Approximate values from a learned model (not first-principles results).

ML-r²SCAN predicts that Hf15Zr3Al2CuRh18 [Immm] has a reflectance at 650 nm of 51.6 %.

ML-r²SCAN predicts that NiCoZn9Sc3 [R3c] has a reflectance at 650 nm of 57.6 %.

ML-r²SCAN gives Zr6HfCo2 [C2/m] a reflectance at 650 nm of 58.2 %.

ML-r²SCAN gives NbNiCa2O6 [P21/m] a reflectance at 650 nm of 13.6 %.

ML-r2SCAN+rVV10 gives Np2MnLaTe [P4/mmm] a reflectance at 650 nm of 52.9 %.

ML-r²SCAN predicts that Sn3InPt4Sr2 [P-4m2] has a reflectance at 650 nm of 64.9 %.

ML-r²SCAN gives SnZn2Y2 [P4/mbm] a reflectance at 650 nm of 55.2 %.

ML-r²SCAN predicts that Ag4SF2 [P2/m] has a reflectance at 650 nm of 22.9 %.

ML-r²SCAN predicts that Ir3Ni3Nb2 [Pmmm] has a reflectance at 650 nm of 64.2 %.

ML-r²SCAN predicts that Co2PrB2 [Pm-3m] has a reflectance at 650 nm of 52.2 %.

ML-r²SCAN predicts that Ca4Zn3GaGe8Pd4 [C2] has a reflectance at 650 nm of 51.2 %.

ML-r²SCAN predicts that Zr5Ni4Zn [P4/mmm] has a reflectance at 650 nm of 52.3 %.

ML-r²SCAN gives TaMo2N3 [P-6m2] a reflectance at 650 nm of 44.2 %.

ML-r²SCAN predicts that Rb2Y12Ti10Cd3Se28 [Pnma] has a reflectance at 650 nm of 28.8 %.

ML-r²SCAN gives Th2Sc3GaOs4 [P-4m2] a reflectance at 650 nm of 54.9 %.

ML-r²SCAN predicts that Zn4AlMn [P6/mmm] has a reflectance at 650 nm of 62.5 %.

ML-r²SCAN predicts that Pt2Mo6CuIn8V6 [Pm] has a reflectance at 650 nm of 57.1 %.

ML-r²SCAN gives Al15Au3Cu2Sn5 [I4mm] a reflectance at 650 nm of 64.9 %.

ML-r²SCAN predicts that Ca2Ta6Zn2Ru2Rh [I4/m] has a reflectance at 650 nm of 53.4 %.

ML-r²SCAN gives V3Zr21Se2S37 [Immm] a reflectance at 650 nm of 29.3 %.

ML-r²SCAN gives Y2Pd2Ga3 [C2/m] a reflectance at 650 nm of 60.2 %.

ML-r²SCAN predicts that AuSnRh2 [Pmn21] has a reflectance at 650 nm of 58.2 %.

ML-r²SCAN predicts that Ti2Ta3Sc4N3 [Pm] has a reflectance at 650 nm of 50.7 %.

ML-r²SCAN predicts that Ni10Zn5Mn2Zr [Pmma] has a reflectance at 650 nm of 60.8 %.